# Properties predicted by machine learning for materials that may not exist (not first-principles results)

compound  space group  method  predicted bandgap [eV]
KSc2OTe2  No. 123  ML-PBEsol  0.00